Formula  Theory  Interface energy [J/m²]
3C-SiC(110) with a GdSi overlayer  ML-r2SCAN  2.12
CdS(0001) with a CoAl overlayer  ML-r2SCAN  0.78